Neural-network predictions for real and hypothetical materials

Ba3Te2Se9 (P63/mmc) (at 300 K) was studied in ML-r2SCAN, where its percentage of κ$_{lat}$ carried by phonon coherences equals 25.

Within ML-r2SCAN, Cu$_2$Na$_4$S$_3$ (I4$_1$/a, tetragonal) (at 300 K) is found to have a percentage of κ$_{lat}$ carried by phonon coherences of 19.

Within ML-r2SCAN, Au$_3$Hf$_3$Sb$_4$ (I$\bar{4}$3d, cubic) (at 300 K) is found to have a percentage of κ$_{lat}$ carried by phonon coherences of 13.

Within ML-r2SCAN+rVV10, ScSb3S6 (Cmc21) (at 300 K) is found to have a percentage of κ$_{lat}$ carried by phonon coherences of 30.

Lu2TiMo2O11 (Pbcn) (at 300 K) was studied in ML-r2SCAN, where its percentage of κ$_{lat}$ carried by phonon coherences equals 23.

Within ML-r2SCAN, HoTaO4 (C2/c) (at 300 K) is found to have a percentage of κ$_{lat}$ carried by phonon coherences of 7.

Al$_6$CuS$_{11}$Sc (P2/m, monoclinic) (at 300 K) was studied in ML-r2SCAN, where its percentage of κ$_{lat}$ carried by phonon coherences equals 16.

Within ML-r2SCAN, B$_2$O$_5$ (C2/m, monoclinic) (at 300 K) is found to have a percentage of κ$_{lat}$ carried by phonon coherences of 2.

BiFe$_2$O$_6$Tm (Pm, monoclinic) (at 300 K) was studied in ML-r2SCAN+U, where its percentage of κ$_{lat}$ carried by phonon coherences equals 16.

Within ML-r2SCAN+rVV10, AgAlSeS (I212121) (at 300 K) is found to have a percentage of κ$_{lat}$ carried by phonon coherences of 23.

Within ML-r2SCAN, PbSiO3 (P2/c) (at 300 K) is found to have a percentage of κ$_{lat}$ carried by phonon coherences of 31.

AsO$_4$Tl (Cmcm, orthorhombic) (at 300 K) was studied in ML-r2SCAN, where its percentage of κ$_{lat}$ carried by phonon coherences equals 8.

Within ML-r2SCAN+rVV10, AgGaTe$_4$Ti (I$\bar{4}$, tetragonal) (at 300 K) is found to have a percentage of κ$_{lat}$ carried by phonon coherences of 3.

Cs2SrThS4 (P2/m) (at 300 K) was studied in ML-r2SCAN+rVV10, where its percentage of κ$_{lat}$ carried by phonon coherences equals 4.

Within ML-r2SCAN+U, Co2Cu3NiAs2O15 (P-1) (at 300 K) is found to have a percentage of κ$_{lat}$ carried by phonon coherences of 5.

Within ML-r2SCAN, CaGe$_2$O$_6$Zn (C2/c, monoclinic) (at 300 K) is found to have a percentage of κ$_{lat}$ carried by phonon coherences of 12.

GdP$_5$ (P2$_1$/m, monoclinic) (at 300 K) was studied in ML-r2SCAN, where its percentage of κ$_{lat}$ carried by phonon coherences equals 1.

Within ML-r2SCAN, ordered Ga$_{0.25}$Al$_{0.75}$P (Pmn2$_1$, orthorhombic) (at 300 K) is found to have a percentage of κ$_{lat}$ carried by phonon coherences of 0.

Within ML-r2SCAN, Sr2AlO3F (P4/nmm) (at 300 K) is found to have a percentage of κ$_{lat}$ carried by phonon coherences of 6.

SrTiAl4O9 (R-3c) (at 300 K) was studied in ML-r2SCAN, where its percentage of κ$_{lat}$ carried by phonon coherences equals 12.

Within ML-r2SCAN+rVV10, As$_4$Na$_8$Sn (Fd$\bar{3}$m, cubic) (at 300 K) is found to have a percentage of κ$_{lat}$ carried by phonon coherences of 23.

SeTeTh (P$\bar{6}$2m, hexagonal) (at 300 K) was studied in ML-r2SCAN+rVV10, where its percentage of κ$_{lat}$ carried by phonon coherences equals 7.

BeS$_4$Zn$_3$ (P$\bar{4}$3m, cubic) (at 300 K) was studied in ML-r2SCAN, where its percentage of κ$_{lat}$ carried by phonon coherences equals 1.

Within ML-r2SCAN+U, ordered Mg$_{0.5}$Cd$_{0.5}$Fe$_2$O$_4$ (F$\bar{4}$3m, cubic) (at 300 K) is found to have a percentage of κ$_{lat}$ carried by phonon coherences of 5.

ordered Mg$_{0.5}$Hg$_{0.5}$SiP$_2$ (I$\bar{4}$, tetragonal) (at 300 K) was studied in ML-r2SCAN, where its percentage of κ$_{lat}$ carried by phonon coherences equals 2.

ordered Mg$_{0.5}$Hg$_{0.5}$Te (Pna2$_1$, orthorhombic) (at 300 K) was studied in ML-r2SCAN+rVV10, where its percentage of κ$_{lat}$ carried by phonon coherences equals 17.

Cl$_3$HgK (Pnma, orthorhombic) (at 300 K) was studied in ML-r2SCAN+rVV10, where its percentage of κ$_{lat}$ carried by phonon coherences equals 37.

BN$_7$S$_3$Sc$_8$ (C2/m, monoclinic) (at 300 K) was studied in ML-r2SCAN, where its percentage of κ$_{lat}$ carried by phonon coherences equals 7.

MoO$_6$Sr$_3$ (P1, triclinic) (at 300 K) was studied in ML-r2SCAN, where its percentage of κ$_{lat}$ carried by phonon coherences equals 24.

Within ML-r2SCAN+rVV10, CrSiSe3 (R-3) (at 300 K) is found to have a percentage of κ$_{lat}$ carried by phonon coherences of 1.

Within ML-r2SCAN, Mg$_3$O$_6$W (Pa$\bar{3}$, cubic) (at 300 K) is found to have a percentage of κ$_{lat}$ carried by phonon coherences of 20.

Ba$_2$P$_2$S$_5$ (P2$_1$/c, monoclinic) (at 300 K) was studied in ML-r2SCAN, where its percentage of κ$_{lat}$ carried by phonon coherences equals 14.